Values estimated by a neural network.

According to ML-DFT-r2SCAN, orthorhombic CaYGe₁₀Rh₂W₁₂ (space group Cmmm, orthorhombic) has a wavelength (dip in reflectance) of 494 nm.

At the ML-DFT-r2SCAN level, cubic Gd₃HfInCoCuRh₆ (space group F-43m, cubic) shows a wavelength (dip in reflectance) of 473 nm.

At the ML-DFT-r2SCAN level, tetragonal Ag₅ZnIn₂ (space group P4/mmm, tetragonal) shows a wavelength (dip in reflectance) of 530 nm.

At the ML-DFT-r2SCAN level, tetragonal IrYP (space group P4/nmm, tetragonal) shows a wavelength (dip in reflectance) of 521 nm.

At the ML-DFT-r2SCAN level, orthorhombic BiLa₃Fe (space group Pmmm, orthorhombic) shows a wavelength (dip in reflectance) of 509 nm.

According to ML-r2SCAN+rVV10, orthorhombic NiPtF₂ (space group Pmmm, orthorhombic) has a wavelength (dip in reflectance) of 516 nm.

At the ML-DFT-r2SCAN level, orthorhombic SrYRu₂Zn (space group Imm2, orthorhombic) shows a wavelength (dip in reflectance) of 468 nm.

At the ML-r2SCAN+rVV10 level, trigonal Ni₂Co₃Te₈ (space group P-3m1, trigonal) shows a wavelength (dip in reflectance) of 561 nm.

At the ML-DFT-r2SCAN level, orthorhombic CaAs (space group Pnma, orthorhombic) shows a wavelength (dip in reflectance) of 507 nm.

At the ML-DFT-r2SCAN level, orthorhombic Y₈FeNi₁₂Ge₁₇ (space group Pmm2, orthorhombic) shows a wavelength (dip in reflectance) of 461 nm.

According to ML-DFT-r2SCAN, orthorhombic PdTi₅Rh₆ (space group Immm, orthorhombic) has a wavelength (dip in reflectance) of 545 nm.

According to ML-DFT-r2SCAN, tetragonal Tm₂Pd₂In (space group P4/mbm, tetragonal) has a wavelength (dip in reflectance) of 467 nm.

According to ML-DFT-r2SCAN, trigonal Ti₄CP₂N (space group P-3m1, trigonal) has a wavelength (dip in reflectance) of 497 nm.

At the ML-DFT-r2SCAN level, tetragonal Si₂Zn₂Al (space group P4/mbm, tetragonal) shows a wavelength (dip in reflectance) of 594 nm.

According to ML-DFT-r2SCAN, cubic Y₄RhIn (space group F-43m, cubic) has a wavelength (dip in reflectance) of 678 nm.

At the ML-DFT-r2SCAN level, orthorhombic Y₁₀Ge₄P₆Rh₂₅ (space group Amm2, orthorhombic) shows a wavelength (dip in reflectance) of 509 nm.

At the ML-DFT-r2SCAN level, TiY3C (space group Pnma) shows a wavelength (dip in reflectance) of 474 nm.

At the ML-DFT-r2SCAN level, hexagonal ZrTiPb (space group P-62m, hexagonal) shows a wavelength (dip in reflectance) of 490 nm.

At the ML-DFT-r2SCAN level, tetragonal Zr₂NbAu (space group P4/mmm, tetragonal) shows a wavelength (dip in reflectance) of 476 nm.

At the ML-DFT-r2SCAN level, trigonal ZrNi₂As₂ (space group P-3m1, trigonal) shows a wavelength (dip in reflectance) of 563 nm.

According to ML-r2SCAN+rVV10, monoclinic Y₈Sn₃PSe₃ (space group P2/m, monoclinic) has a wavelength (dip in reflectance) of 502 nm.

According to ML-DFT-r2SCAN, La2Rh3ZnGa4 (space group P-4m2) has a wavelength (dip in reflectance) of 589 nm.

According to ML-DFT-r2SCAN, monoclinic S₃Ca₄In₄ (space group Pm, monoclinic) has a wavelength (dip in reflectance) of 458 nm.

At the ML-DFT-r2SCAN level, LuLa2 (space group P63/mmc) shows a wavelength (dip in reflectance) of 656 nm.